Properties predicted by machine learning for real and hypothetical materials.

Q: What does ML-r2SCAN give for Co2Ga3Ti3 (C2/m, no. 12)?
A: The plasma frequency is 2.36 eV.

Q: What does ML-r2SCAN give for GaRu2Sc8 (Imm2, no. 44)?
A: The plasma frequency is 1.60 eV.

Q: What does ML-r2SCAN give for C2IIn4O (I-4m2, no. 119)?
A: The plasma frequency is 3.19 eV.

Task: estimate the ML-r2SCAN result for Al3TaTi4 (I4/mmm, no. 139).
Answer: plasma frequency 2.09 eV

Task: estimate the ML-r2SCAN result for ordered Sr0.5Ca0.5Y (P31m, no. 157).
Answer: plasma frequency 1.40 eV

Task: estimate the ML-r2SCAN result for AuCa3Rh (P-1, no. 2).
Answer: plasma frequency 2.65 eV

Q: What does ML-r2SCAN give for BC3Dy3 (P4/mmm, no. 123)?
A: The plasma frequency is 2.07 eV.

Task: estimate the ML-r2SCAN result for Ga2MoNb4Ta2V5 (P3m1, no. 156).
Answer: plasma frequency 2.67 eV

Task: estimate the ML-r2SCAN result for Hf2N6NbSc3 (C2/m, no. 12).
Answer: plasma frequency 4.86 eV

Q: What does ML-r2SCAN give for HfSn2Y2 (P4/mbm, no. 127)?
A: The plasma frequency is 2.29 eV.

Q: What does ML-r2SCAN give for Au3CuGa4La2 (P-4m2, no. 115)?
A: The plasma frequency is 4.84 eV.

Q: What does ML-r2SCAN give for CuGa3Y3 (C2/m, no. 12)?
A: The plasma frequency is 2.35 eV.

Q: What does ML-r2SCAN give for CaPt2Si2Y (P-3m1, no. 164)?
A: The plasma frequency is 5.31 eV.

Task: estimate the ML-r2SCAN result for Au7Ca10Pt3Zn (Pmm2, no. 25).
Answer: plasma frequency 3.87 eV

Task: estimate the ML-r2SCAN result for Ni15Al4Ge (P4/mmm).
Answer: plasma frequency 3.13 eV

Task: estimate the ML-r2SCAN result for Hf3NSc3 (P4, no. 75).
Answer: plasma frequency 1.81 eV

Task: estimate the ML-r2SCAN result for VCu3Au12 (R3m).
Answer: plasma frequency 4.10 eV

Task: estimate the ML-r2SCAN result for CuInPt4 (P-6m2, no. 187).
Answer: plasma frequency 5.50 eV

Task: estimate the ML-r2SCAN result for CaPt4Sn (F-43m).
Answer: plasma frequency 3.67 eV

Task: estimate the ML-r2SCAN result for Ag4AlLa2Zr3 (P-4m2, no. 115).
Answer: plasma frequency 2.49 eV

Task: estimate the ML-r2SCAN result for P9Ra5Ta5V5 (P-1, no. 2).
Answer: plasma frequency 1.53 eV

Task: estimate the ML-r2SCAN result for MnP2SrW (I-4m2, no. 119).
Answer: plasma frequency 2.76 eV

Q: What does ML-r2SCAN give for Pt4Rh (R-3m, no. 166)?
A: The plasma frequency is 7.41 eV.

Task: estimate the ML-r2SCAN result for AlGa2Ti (I4/mmm, no. 139).
Answer: plasma frequency 4.73 eV